Q: What does ML-r²SCAN+rVV10 give for a-Ti18.5Zr10.6La5.1O65.8 (remark: a learned potential made the glass)?
A: The tensile modulus is 119 GPa.

Q: What does ML-r²SCAN+rVV10 give for amorphous B70Al21Ti9 oxide (remark: a learned potential made the glass)?
A: The tensile modulus is 50 GPa.

Q: What does ML-r²SCAN+rVV10 give for amorphous Ge70Ca30 oxide (remark: a learned potential made the glass)?
A: The tensile modulus is 65 GPa.

Task: estimate the ML-r²SCAN+rVV10 result for a-B28Si15.8O21.4N34.8 (remark: a learned potential made the glass).
Answer: tensile modulus 116 GPa

Q: What does ML-r²SCAN+rVV10 give for amorphous As34P33Hf33 (remark: a learned potential made the glass)?
A: The tensile modulus is 83 GPa.

Q: What does ML-r²SCAN+rVV10 give for amorphous Si47Ti32Ca11H10 oxide (remark: a learned potential made the glass)?
A: The tensile modulus is 70 GPa.

Task: estimate the ML-r²SCAN+rVV10 result for amorphous Ni72Si28 oxide (remark: a learned potential made the glass).
Answer: tensile modulus 92 GPa

Task: estimate the ML-r²SCAN+rVV10 result for a-N:H (59 at.% N and 41 at.% H, mass density 2.110 g cm⁻³) (remark: a learned potential made the glass).
Answer: tensile modulus 117 GPa

Task: estimate the ML-r²SCAN+rVV10 result for amorphous Bi65Al35 oxide (remark: a learned potential made the glass).
Answer: tensile modulus 59 GPa

Task: estimate the ML-r²SCAN+rVV10 result for a-FeSiH (atomic ratio Fe:Si:H = 31:54:15, mass density 2.250 g cm⁻³) (remark: a learned potential made the glass).
Answer: tensile modulus 143 GPa

Q: What does ML-r²SCAN+rVV10 give for a-Hf27Al5.1Ti2.1O65.8 (remark: a learned potential made the glass)?
A: The tensile modulus is 150 GPa.

Q: What does ML-r²SCAN+rVV10 give for amorphous Zr84Mg10Ti6 oxide (remark: a learned potential made the glass)?
A: The tensile modulus is 138 GPa.

Q: What does ML-r²SCAN+rVV10 give for a-Si21.2P7.4Zr3.5O67.9 (remark: a learned potential made the glass)?
A: The tensile modulus is 63 GPa.

Q: What does ML-r²SCAN+rVV10 give for a-BiSb (atomic ratio Bi:Sb = 5:95) (remark: a learned potential made the glass)?
A: The tensile modulus is 31 GPa.

Q: What does ML-r²SCAN+rVV10 give for a-In26.8Sn6.4Si4.5O62.2 (remark: a learned potential made the glass)?
A: The tensile modulus is 105 GPa.

Task: estimate the ML-r²SCAN+rVV10 result for a-Nb20.1Ti9.9O70 (remark: a learned potential made the glass).
Answer: tensile modulus 81 GPa

Task: estimate the ML-r²SCAN+rVV10 result for a-Si26.1Al6Zr5.7O41.7N20.5 (remark: a learned potential made the glass).
Answer: tensile modulus 131 GPa

Q: What does ML-r²SCAN+rVV10 give for a-Ta19.8Si10.2O70 (remark: a learned potential made the glass)?
A: The tensile modulus is 79 GPa.

Task: estimate the ML-r²SCAN+rVV10 result for a-Y29.2Nb7.7O63.1 (remark: a learned potential made the glass).
Answer: tensile modulus 111 GPa

Task: estimate the ML-r²SCAN+rVV10 result for amorphous Al79Hf17B4 oxide (remark: a learned potential made the glass).
Answer: tensile modulus 156 GPa

Q: What does ML-r²SCAN+rVV10 give for a-Hf25.5Pb9.1Zr1.8O63.6 (remark: a learned potential made the glass)?
A: The tensile modulus is 97 GPa.

Task: estimate the ML-r²SCAN+rVV10 result for a-SiB0.852 (mass density 2.484 g cm⁻³) (remark: a learned potential made the glass).
Answer: tensile modulus 170 GPa

Task: estimate the ML-r²SCAN result for CoHf metallic glass (atomic ratio Co:Hf = 55:45) (remark: a learned potential made the glass; the modulus is about 15% above a fully relaxed glass's).
Answer: tensile modulus 116 GPa

Task: estimate the ML-r²SCAN+rVV10 result for amorphous Si72Al14Ti8Zr6 oxide (remark: a learned potential made the glass).
Answer: tensile modulus 69 GPa